Q: What does ML-r²SCAN+rVV10 give for a-Y–Ge–Bi–O (18.7 at.% Y, 13.1 at.% Ge, 5.6 at.% Bi and 62.6 at.% O) (remark: a learned potential made the glass)?
A: The ΔEf is -2.77 eV per atom.

Task: estimate the ML-r²SCAN+rVV10 result for a-GeSeS (atomic ratio Ge:Se:S = 35:5:60) (remark: a learned potential made the glass).
Answer: ΔEf -0.27 eV per atom

Q: What does ML-r²SCAN+rVV10 give for a-Te–La–Bi–W–O (22.4 at.% Te, 4.4 at.% La, 3.4 at.% Bi, 3.4 at.% W and 66.5 at.% O) (remark: a learned potential made the glass)?
A: The ΔEf is -1.61 eV per atom.

Task: estimate the ML-r²SCAN+rVV10 result for a-AsSbSe (atomic ratio As:Sb:Se = 4:51:45) (remark: a learned potential made the glass).
Answer: ΔEf -0.10 eV per atom

Q: What does ML-r²SCAN+rVV10 give for a-Al–Sr–O (33.7 at.% Al, 7.9 at.% Sr and 58.4 at.% O) (remark: a learned potential made the glass)?
A: The ΔEf is -3.26 eV per atom.

Task: estimate the ML-r²SCAN+rVV10 result for a-Si–Al–O–N (31.1 at.% Si, 11.5 at.% Al, 13.2 at.% O and 44.2 at.% N) (remark: a learned potential made the glass).
Answer: ΔEf -1.53 eV per atom

Q: What does ML-r²SCAN+rVV10 give for a-GeAsTeSe (atomic ratio Ge:As:Te:Se = 26:9:43:22) (remark: a learned potential made the glass)?
A: The ΔEf is -0.01 eV per atom.

Q: What does ML-r²SCAN+rVV10 give for a-Zn–In–Sn–Zr–O (20.6 at.% Zn, 11.4 at.% In, 5.1 at.% Sn, 5.1 at.% Zr and 57.9 at.% O) (remark: a learned potential made the glass)?
A: The ΔEf is -1.95 eV per atom.

Task: estimate the ML-r²SCAN+rVV10 result for a-Ge–Al–Mg–O (18.9 at.% Ge, 14.4 at.% Al, 3.7 at.% Mg and 63 at.% O) (remark: a learned potential made the glass).
Answer: ΔEf -2.36 eV per atom

Q: What does ML-r²SCAN+rVV10 give for amorphous Hf51Al49 oxynitride with 58% N (remark: a learned potential made the glass)?
A: The ΔEf is -2.31 eV per atom.

Q: What does ML-r²SCAN+rVV10 give for amorphous CoNbCa alloy (atomic ratio Co:Nb:Ca = 46:36:18, 3.256 g/cm3) (remark: a learned potential made the glass)?
A: The ΔEf is 0.38 eV per atom.

Q: What does ML-r²SCAN+rVV10 give for a-GeSiTe (atomic ratio Ge:Si:Te = 9:57:34) (remark: a learned potential made the glass)?
A: The ΔEf is 0.12 eV per atom.

Task: estimate the ML-r²SCAN+rVV10 result for a-AsSbTeSe (atomic ratio As:Sb:Te:Se = 7:48:25:20) (remark: a learned potential made the glass).
Answer: ΔEf -0.01 eV per atom

Q: What does ML-r²SCAN+rVV10 give for a-Ba–Ta–O (26.9 at.% Ba, 13.2 at.% Ta and 59.9 at.% O) (remark: a learned potential made the glass)?
A: The ΔEf is -3.19 eV per atom.

Q: What does ML-r²SCAN+rVV10 give for a-Ge–Zn–Sn–Ga–O (13.6 at.% Ge, 9.8 at.% Zn, 7.5 at.% Sn, 6.8 at.% Ga and 62.3 at.% O) (remark: a learned potential made the glass)?
A: The ΔEf is -1.74 eV per atom.

Q: What does ML-r²SCAN+rVV10 give for a-SiC:H (22 at.% Si, 64 at.% C and 14 at.% H, 2.339 g/cm3) (remark: a learned potential made the glass)?
A: The ΔEf is 0.39 eV per atom.

Q: What does ML-r²SCAN+rVV10 give for a-Nb–Hf–O (23.8 at.% Nb, 5.6 at.% Hf and 70.6 at.% O) (remark: a learned potential made the glass)?
A: The ΔEf is -3.00 eV per atom.

Q: What does ML-r²SCAN+rVV10 give for amorphous Mo58Y42 oxynitride with 36% N (remark: a learned potential made the glass)?
A: The ΔEf is -2.40 eV per atom.

Q: What does ML-r²SCAN+rVV10 give for amorphous La78B22 oxide (remark: a learned potential made the glass)?
A: The ΔEf is -3.53 eV per atom.

Task: estimate the ML-DFT-r2SCAN result for amorphous WCu alloy (atomic ratio W:Cu = 82:18) (remark: a learned potential made the glass).
Answer: ΔEf 0.44 eV per atom

Task: estimate the ML-r²SCAN+rVV10 result for a-Zn–Sn–Ga–O (13.6 at.% Zn, 13.2 at.% Sn, 13.2 at.% Ga and 59.9 at.% O) (remark: a learned potential made the glass).
Answer: ΔEf -1.78 eV per atom

Q: What does ML-DFT-r2SCAN give for amorphous Co42B42Si16 (remark: a learned potential made the glass)?
A: The ΔEf is -0.07 eV per atom.

Q: What does ML-r²SCAN+rVV10 give for a-In–Sn–Si–O (26.4 at.% In, 7.9 at.% Sn, 3.4 at.% Si and 62.3 at.% O) (remark: a learned potential made the glass)?
A: The ΔEf is -1.89 eV per atom.

Task: estimate the ML-r²SCAN+rVV10 result for a-AsSbS (atomic ratio As:Sb:S = 6:54:40) (remark: a learned potential made the glass).
Answer: ΔEf -0.07 eV per atom

Task: estimate the ML-r²SCAN+rVV10 result for a-GePTeS (atomic ratio Ge:P:Te:S = 11:11:36:42) (remark: a learned potential made the glass).
Answer: ΔEf -0.06 eV per atom

Task: estimate the ML-r²SCAN+rVV10 result for a-Sn–In–Zn–O (24.5 at.% Sn, 6.8 at.% In, 4.7 at.% Zn and 64 at.% O) (remark: a learned potential made the glass).
Answer: ΔEf -1.74 eV per atom

Q: What does ML-r²SCAN+rVV10 give for a-Hf–Ta–Al–Nb–O (10.7 at.% Hf, 9.1 at.% Ta, 8.1 at.% Al, 4.5 at.% Nb and 67.6 at.% O) (remark: a learned potential made the glass)?
A: The ΔEf is -3.27 eV per atom.

Q: What does ML-r²SCAN+rVV10 give for a-InSbTe (atomic ratio In:Sb:Te = 43:12:45) (remark: a learned potential made the glass)?
A: The ΔEf is -0.22 eV per atom.

Q: What does ML-r²SCAN+rVV10 give for amorphous Ta41Ti32Hf27 oxide (remark: a learned potential made the glass)?
A: The ΔEf is -3.28 eV per atom.

Q: What does ML-r²SCAN+rVV10 give for amorphous Hf86Ga14 oxynitride with 35% N (remark: a learned potential made the glass)?
A: The ΔEf is -2.81 eV per atom.

Q: What does ML-r²SCAN+rVV10 give for amorphous Mg55B31Se14 oxide (remark: a learned potential made the glass)?
A: The ΔEf is -2.58 eV per atom.

Q: What does ML-r²SCAN+rVV10 give for a-Zn–Ga–In–O (32 at.% Zn, 12.1 at.% Ga, 2.3 at.% In and 53.6 at.% O) (remark: a learned potential made the glass)?
A: The ΔEf is -1.69 eV per atom.